The following values are all machine-learning estimates of the named functional's results, rather than calculations or measurements. Some random noise has been added.

For the dopant segregation energy (best interface site relative to the semiconductor interior, negative if the interface is preferred) for tellurium occupying one Ge site at the buried interface of Ti2Ga3 (relaxed from COD 1522704)-covered Ge(111) (remark: an idealized interface), the ML-r2SCAN value is -2.16 eV.
At the ML-r2SCAN level, the minimum segregation energy (interface minus semiconductor interior, at the most favourable site) for tin occupying one Si site at the TiIr (relaxed from COD 1523519)/Si(001) interface (remark: an idealized interface) is -0.11 eV.
Next is the Si_Ge substitutional defect at the junction of Y and Ge(001) (remark: an idealized interface), where ML-r2SCAN puts the segregation energy (final minus initial energy as the dopant leaves the semiconductor interior for the best interface site) at about -0.2 eV.
Applied to tin at a site normally held by Ge at the interface between Bi and Ge(111) (remark: an idealized interface), ML-r2SCAN gives the best-site segregation energy (interface minus semiconductor interior) as -0.14 eV.
Using ML-r2SCAN, we find that the interface segregation energy (referenced to the dopant inside the semiconductor, negative if the best interface site attracts it) for the NiGe/Ge(111) interface with interstitial vanadium (remark: an idealized interface) is -2.12 eV.
ML-r2SCAN predicts the segregation energy (best interface site versus semiconductor bulk, negative values favour pile-up) for a single manganese interstitial at the junction of HfSiO4 and Si(001) (remark: an idealized interface; a learned potential made the glass) to be about -0.1 eV.
As for the Ru/Ge(111) heterointerface hosting vanadium at an interstitial site (remark: an idealized interface), the segregation energy (best interface site versus semiconductor bulk, negative values favour pile-up) with ML-r2SCAN comes out at -2.38 eV.
System: interstitial nitrogen at the V5Si3 (relaxed from COD 1539602)/SiGe(110) interface (remark: an idealized interface); functional: ML-r2SCAN; interfacial segregation energy (energy at the preferred interface site, taking the semiconductor interior as zero): -2.2 eV.
System: the boron-on-Si substitution at the interface that SiGe(001) forms with Ga (remark: an idealized interface); functional: ML-r2SCAN; bulk-to-interface segregation energy: -0.5 eV.
ML-r2SCAN puts the segregation energy per atom (most stable interface position minus a position inside the semiconductor) for one sodium atom in an interstitial position in the interfacial region of Sc/Ge(110) (remark: an idealized interface) at -1.45 eV.
Checked the ML-r2SCAN segregation energy (energy change on moving the dopant from inside the semiconductor to its most stable interface site) for magnesium occupying one Si site sitting between the Al0.9Mg0.1O1.45 film and the SiGe(001) surface (remark: an idealized interface; a learned potential made the glass) and got about -1.0 eV.
The value we adopt for the ML-r2SCAN segregation energy (minimum dopant energy over interface sites minus its energy within the semiconductor) of the oxygen interstitial at the interface that Ge(001) forms with TiZrO4 (remark: an idealized interface; a learned potential made the glass) is about -0.7 eV.
If you need the bulk-to-interface segregation energy for zinc occupying one Ge site at the boundary between Ge(001) and a film of La5Si3 (relaxed from COD 1531377) (remark: an idealized interface), ML-r2SCAN gives about -1.6 eV.
The ML-r2SCAN number for the segregation energy (negative when the best interface site is more stable than a site inside the semiconductor) of the nitrogen-on-Si substitution placed at the Ta (bcc)-on-Si(110) interface (remark: an idealized interface) is about -4.3 eV.
In the ML-r2SCAN description of CuAl on Si(001) with an interstitial boron atom at the interface (remark: an idealized interface), the dopant segregation energy (best interface site relative to the semiconductor interior, negative if the interface is preferred) is about -3.1 eV.
The predicted segregation energy (best interface site versus semiconductor bulk, negative values favour pile-up) for a substitutional zinc atom at the interface that Si(110) forms with TiPt3 (relaxed from COD 1539263) (remark: an idealized interface), using ML-r2SCAN, is -1.6 eV.
With exchange and correlation described by ML-r2SCAN, the solute segregation energy (energy with the dopant at its preferred interface site less that with it in the semiconductor) for the Al2Ti2O7/Si(001) interface with zinc on a host lattice site (remark: an idealized interface; a learned potential made the glass) is 0.4 eV.
For the segregation energy (energy change on moving the dopant from inside the semiconductor to its most stable interface site) for indium on a host lattice site at the interface that SiGe(110) forms with Na (remark: an idealized interface), the ML-r2SCAN value is about -0.79 eV.
